Task: estimate the ML model of a dielectric-dependent hybrid + spin-orbit coupling result for the junction between β-Al0.75Ga1.25O3 and β-Al1.25Ga0.75O3, pseudomorphic on β-Al0.5In0.5GaO3(010) (remark: this method failed a lab check).
Answer: hole barrier from the first layer into the second layer 0.11 eV

Q: What does an ML model of a dielectric-dependent hybrid + spin-orbit coupling give for the junction between NaTa0.25Sb0.75O3 and K0.5Ag0.5Ta0.75Sb0.25O3, pseudomorphic on NdGaO3(001) (remark: this method failed a lab check)?
A: The hole barrier from the first layer into the second layer is -0.93 eV.

Task: estimate the ML model of a dielectric-dependent hybrid + spin-orbit coupling result for the junction between β-Al0.75In0.5Ga0.75O3 and β-Al0.25In0.25Ga1.5O3, pseudomorphic on β-In0.5Ga1.5O3(−201) (remark: this method failed a lab check).
Answer: hole barrier from the first layer into the second layer 0.07 eV

Q: What does an ML model of a dielectric-dependent hybrid + spin-orbit coupling give for the junction between LaScO3 and KTa0.75Sb0.25O3, pseudomorphic on KTaO3(001) (remark: this method failed a lab check)?
A: The hole barrier from the first layer into the second layer is 0.31 eV.

Q: What does an ML model of a dielectric-dependent hybrid + spin-orbit coupling give for the junction between Ba0.5Sr0.5Hf0.25Sn0.75O3 and Ba0.5Pb0.5HfO3, pseudomorphic on KTaO3(001) (remark: this method failed a lab check)?
A: The hole barrier from the first layer into the second layer is -1.15 eV.

Q: What does an ML model of a dielectric-dependent hybrid + spin-orbit coupling give for the junction between Ca0.5Pb0.5HfO3 and Sr0.5Pb0.5HfO3, pseudomorphic on BaSnO3(001) (remark: this method failed a lab check)?
A: The hole barrier from the first layer into the second layer is 0.19 eV.

Task: estimate the ML model of a dielectric-dependent hybrid + spin-orbit coupling result for the junction between CaSn0.5Ge0.5O3 and CaSnO3, pseudomorphic on BaTiO3(001) (remark: this method failed a lab check).
Answer: hole barrier from the first layer into the second layer 0.27 eV

Q: What does an ML model of a dielectric-dependent hybrid + spin-orbit coupling give for PbSn0.5Ti0.5O3/CaTi0.75Ge0.25O3 on NaNbO3(001) (remark: this method failed a lab check)?
A: The hole barrier from the first layer into the second layer is 1.03 eV.

Q: What does an ML model of a dielectric-dependent hybrid + spin-orbit coupling give for the junction between KNbO3 and Ba0.5Sr0.5TiO3, pseudomorphic on SrTiO3(001) (remark: this method failed a lab check)?
A: The hole barrier from the first layer into the second layer is -0.33 eV.

Q: What does an ML model of a dielectric-dependent hybrid + spin-orbit coupling give for the junction between LaAl0.25In0.75O3 and K0.5Ag0.5TaO3, pseudomorphic on NaNbO3(001) (remark: this method failed a lab check)?
A: The hole barrier from the first layer into the second layer is -0.01 eV.

Task: estimate the ML model of a dielectric-dependent hybrid + spin-orbit coupling result for the junction between β-Al1.25Ga0.75O3 and β-Al1.5In0.25Ga0.25O3, pseudomorphic on β-AlGaO3(010) (remark: this method failed a lab check).
Answer: hole barrier from the first layer into the second layer 0.12 eV

Task: estimate the ML model of a dielectric-dependent hybrid + spin-orbit coupling result for the junction between K0.5Na0.5SbO3 and YSc0.25In0.75O3, pseudomorphic on SrTiO3(001) (remark: this method failed a lab check).
Answer: hole barrier from the first layer into the second layer -0.81 eV

Q: What does an ML model of a dielectric-dependent hybrid + spin-orbit coupling give for the junction between β-AlGaO3 and β-AlIn0.5Ga0.5O3, pseudomorphic on β-Ga2O3(001) (remark: this method failed a lab check)?
A: The hole barrier from the first layer into the second layer is -0.17 eV.

Q: What does an ML model of a dielectric-dependent hybrid + spin-orbit coupling give for β-Al0.25In0.5Ga1.25O3/β-Al0.25Ga1.75O3 on β-Al1.25In0.25Ga0.5O3(010) (remark: this method failed a lab check)?
A: The hole barrier from the first layer into the second layer is 0.16 eV.

Task: estimate the ML model of a dielectric-dependent hybrid + spin-orbit coupling result for the junction between β-Al0.5Ga1.5O3 and β-Al1.25In0.25Ga0.5O3, pseudomorphic on β-Al1.25Ga0.75O3(010) (remark: this method failed a lab check).
Answer: hole barrier from the first layer into the second layer 0.20 eV

Task: estimate the ML model of a dielectric-dependent hybrid + spin-orbit coupling result for the junction between LaAlO3 and CaZr0.75Sn0.25O3, pseudomorphic on Sr0.5Pb0.5Zr0.5Hf0.5O3(001) (remark: this method failed a lab check).
Answer: hole barrier from the first layer into the second layer 0.67 eV

Q: What does an ML model of a dielectric-dependent hybrid + spin-orbit coupling give for the junction between BaHf0.25Ti0.75O3 and LaScO3, pseudomorphic on KTaO3(001) (remark: this method failed a lab check)?
A: The hole barrier from the first layer into the second layer is -0.02 eV.

Task: estimate the ML model of a dielectric-dependent hybrid + spin-orbit coupling result for the junction between La0.5Y0.5Al0.5In0.5O3 and KNbO3, pseudomorphic on Ba0.5Sr0.5Hf0.75Ti0.25O3(001) (remark: this method failed a lab check).
Answer: hole barrier from the first layer into the second layer -0.42 eV

Task: estimate the ML model of a dielectric-dependent hybrid + spin-orbit coupling result for the junction between KTaO3 and BaZrO3, pseudomorphic on Ba0.5Sr0.5Hf0.25Sn0.75O3(001) (remark: this method failed a lab check).
Answer: hole barrier from the first layer into the second layer 0.31 eV

Q: What does an ML model of a dielectric-dependent hybrid + spin-orbit coupling give for PbSnO3/LaLuO3 on SmScO3(001) (remark: this method failed a lab check)?
A: The hole barrier from the first layer into the second layer is 0.03 eV.

Task: estimate the ML model of a dielectric-dependent hybrid + spin-orbit coupling result for β-In0.5Ga1.5O3/β-Al1.5Ga0.5O3 on β-Ga2O3(001) (remark: this method failed a lab check).
Answer: hole barrier from the first layer into the second layer 0.42 eV

Q: What does an ML model of a dielectric-dependent hybrid + spin-orbit coupling give for the junction between LaScO3 and K0.5Na0.5Ta0.5Nb0.5O3, pseudomorphic on Ba0.5Sr0.5Zr0.75Sn0.25O3(001) (remark: this method failed a lab check)?
A: The hole barrier from the first layer into the second layer is -0.26 eV.

Task: estimate the ML model of a dielectric-dependent hybrid + spin-orbit coupling result for the junction between YAlO3 and NaTaO3, pseudomorphic on SrTiO3(001) (remark: this method failed a lab check).
Answer: hole barrier from the first layer into the second layer 0.07 eV

Task: estimate the ML model of a dielectric-dependent hybrid + spin-orbit coupling result for the junction between β-Al0.5Ga1.5O3 and β-Al1.5In0.5O3, pseudomorphic on β-Al1.25In0.5Ga0.25O3(010) (remark: this method failed a lab check).
Answer: hole barrier from the first layer into the second layer 0.35 eV

Task: estimate the ML model of a dielectric-dependent hybrid + spin-orbit coupling result for β-Al1.5Ga0.5O3/β-Al1.25Ga0.75O3 on β-Al0.25In0.25Ga1.5O3(010) (remark: this method failed a lab check).
Answer: hole barrier from the first layer into the second layer -0.07 eV

Task: estimate the ML model of a dielectric-dependent hybrid + spin-orbit coupling result for Sr0.5Pb0.5TiO3/AgTa0.25Sb0.75O3 on KTaO3(001) (remark: this method failed a lab check).
Answer: hole barrier from the first layer into the second layer 0.55 eV

Q: What does an ML model of a dielectric-dependent hybrid + spin-orbit coupling give for the junction between LaAl0.25Ga0.75O3 and YAlO3, pseudomorphic on NdGaO3(001) (remark: this method failed a lab check)?
A: The hole barrier from the first layer into the second layer is 0.20 eV.

Q: What does an ML model of a dielectric-dependent hybrid + spin-orbit coupling give for the junction between KTaO3 and PbSnO3, pseudomorphic on SrSnO3(001) (remark: this method failed a lab check)?
A: The hole barrier from the first layer into the second layer is -0.53 eV.

Q: What does an ML model of a dielectric-dependent hybrid + spin-orbit coupling give for the junction between KNb0.25Sb0.75O3 and Ba0.5Pb0.5TiO3, pseudomorphic on PbZr0.75Ti0.25O3(001) (remark: this method failed a lab check)?
A: The hole barrier from the first layer into the second layer is -0.97 eV.

Task: estimate the ML model of a dielectric-dependent hybrid + spin-orbit coupling result for the junction between β-Sc0.5Ga1.5O3 and β-Al0.25In0.25Ga1.5O3, pseudomorphic on β-Al0.25Ga1.75O3(010) (remark: this method failed a lab check).
Answer: hole barrier from the first layer into the second layer 0.02 eV

Q: What does an ML model of a dielectric-dependent hybrid + spin-orbit coupling give for the junction between β-Al0.25In0.5Ga1.25O3 and β-Al1.25In0.5Ga0.25O3, pseudomorphic on β-Al0.75Ga1.25O3(−201) (remark: this method failed a lab check)?
A: The hole barrier from the first layer into the second layer is 0.29 eV.

Q: What does an ML model of a dielectric-dependent hybrid + spin-orbit coupling give for Ca0.5Pb0.5HfO3/BiGa0.5Y0.5O3 on BaSn0.25Ti0.75O3(001) (remark: this method failed a lab check)?
A: The hole barrier from the first layer into the second layer is 0.13 eV.